Rough figures, taken from calculations and perturbed at random

With approximate DFT-r2SCAN, we obtain for migration of the Zr interstitial in calcium fluoride in Fm-3m (fluorite-type, net charge +4) (remark: 2 of the search's elastic bands or relaxations gave no result, which could hide a lower path; In r2SCAN a form with the displaced host atom further from the guest, or the host further rearranged, lies up to 0.8 eV below the lowest compact form; The r2SCAN search in 324 sites also met a path whose top is at only about 2.4 eV; The lowest form's or the saddle's largest moves, in the smaller cell and then in HSE06, add up to over 0.8 Å, so HSE06's value is less sure) a migration barrier (in all three dimensions) of 2.79 eV.
With approximate DFT-HSE06, we obtain for Ca on Zr's site next to Nb on Zr's site in monoclinic ZrO2 in P21/c a binding energy (positive if they attract) (Ca_Zr(-2) + Nb_Zr(+1) → Ca_Zr–Nb_Zr(-1)) of 0.65 eV.